At the ML-r²SCAN+rVV10 level, monolayer Sb2Te3 on NiAl(110) shows a work of separation without relaxation of 1.02 J m⁻².
According to ML-r²SCAN, GaN₂SnTi₄ (P6̄m2, #187) has a predicted band gap of 0.00 eV.
According to ML-r²SCAN, LiPd₄Sc₂Y (R3̄m, #166) has a formation energy per atom of -0.80 eV/atom.
At the ML-r²SCAN level, a neutral Sb vacancy in Ti4CuC2Sb (R-3m) (Sb-rich) shows a formation energy E_f of 1.09 eV.
According to ML-r²SCAN, Al₃LiTi₂ (P4/mmm, #123) has a predicted band gap of 0.00 eV.
At the ML-PBEsol level, Cr₃GaSe₈V (202̄5) (R3m, #160) shows a work function Φ of 5.22 eV.
At the ML-r²SCAN and r²SCAN+rVV10 level, CaO₃ (P2₁2₁2, #18) shows a static dielectric constant κ of 9.1.
According to ML-r²SCAN+D3, amorphous Ge38Si15Ga4Te29S14 (remark: a learned potential made the glass) has a predicted energy gap excluding band tails of 1.22 eV.
According to ML-r²SCAN, a stack with a mixed oxide of barium (75%) and indium (25%) between amorphous SiO₂ and amorphous HfO₂ (remark: a learned potential made the glass; this method failed a lab check; the HfO2 is largely crystalline) has a threshold voltage shift of -1.149 V.
At the ML-r²SCAN level, O₃₂Si₇SnZn₁₆ (110) (I4̄, #82) shows an ionisation energy of 7.16 eV.
According to ML-r²SCAN+U, NaMnCrF6 (P321) has an effective mass of a hole (m*_h) of 30.4 mₑ.
At the ML model of a dielectric-dependent hybrid with spin–orbit coupling level, BiScO3/KTa0.5Nb0.5O3 on BaSnO3(001) (remark: this method failed a lab check) shows a barrier height for electrons going from BiScO₃ to KTa₀.₅Nb₀.₅O₃ of -0.72 eV.